{"formula": "BiTe3Ti2", "sg": "Cmcm, #63", "xc": "ML-r2SCAN+rVV10", "crystal density [g cm⁻³]": 7.33}
{"formula": "O6SiSr2Ti", "sg": "P21/m, #11", "xc": "ML-r2SCAN meta-GGA", "F_vib(1000 K) [meV/atom]": -211}
{"formula": "AgAuRh2", "sg": "P4mm, #99", "xc": "ML-r2SCAN meta-GGA", "ρ × λ (worst axis) [×10⁻¹⁶ Ω m²]": 15.8}
{"formula": "O10SbScSeSrW", "sg": "P4/nmm, #129", "xc": "ML-r2SCAN + spin-orbit coupling", "r²SCAN energy gap with spin-orbit interaction [eV]": 3.06}